{"formula": "Ca2LaRuO6", "sg": "#2", "xc": "ML-r²SCAN", "ΔE to next CB (same spin) [eV]": 0.17}
{"formula": "BaCaMn2F8", "sg": "P-1", "xc": "ML-r²SCAN+U", "ΔE to next CB (same spin) [eV]": 1.29}
{"formula": "SrCoSbO5", "sg": "#15", "xc": "ML-r²SCAN+U", "ΔE to next CB (same spin) [eV]": 0.02}
{"formula": "K2SrMoRhO10", "sg": "#88", "xc": "ML-r²SCAN", "ΔE to next CB (same spin) [eV]": 0.03}
{"formula": "Ba3Sr2Mo5O20", "sg": "#141", "xc": "ML-r²SCAN", "ΔE to next CB (same spin) [eV]": 0.01}
{"formula": "Zn9Mn3(PO4)8", "sg": "P-1", "xc": "ML-r²SCAN+U", "ΔE to next CB (same spin) [eV]": 1.16}
{"formula": "K8Cr3Pb2W3O24", "sg": "#229", "xc": "ML-r²SCAN", "ΔE to next CB (same spin) [eV]": 0.01}
{"formula": "Li2ZnNi3O8", "sg": "#198", "xc": "ML-r²SCAN", "ΔE to next CB (same spin) [eV]": 0.01}
{"formula": "Ir4MnOSe6", "sg": "#186", "xc": "ML-r²SCAN", "ΔE to next CB (same spin) [eV]": 0.04}
{"formula": "CsLuVCl6", "sg": "#2", "xc": "ML-r²SCAN+U+rVV10", "ΔE to next CB (same spin) [eV]": 0.03}
{"formula": "Rb2PuBi2PSeO6", "sg": "#15", "xc": "ML-r²SCAN+rVV10", "ΔE to next CB (same spin) [eV]": 0.13}
{"formula": "Pb2Co3O2(NO3)2(SeO3)2", "sg": "#36", "xc": "ML-r²SCAN+rVV10", "ΔE to next CB (same spin) [eV]": 0.01}